Calculated results with some random noise added

We ran approximate r²SCAN on diffusion of the Be$_{\mathrm{In}}$-V$_{\mathrm{In}}$ complex in indium oxide in Ia-3, cubic (bixbyite, q=-4) (remark: The guest and the vacancy have formal charges of one sign, so they may repel, and be kept together only by the definition) and found that its migration barrier (in all three dimensions) is 2.33 eV.
When Br migration by the interstitial mechanism in ZnS in F-43m (zinc-blende, charge +1) is calculated with approximate r²SCAN, the migration barrier (in all three dimensions) is 1.18 eV.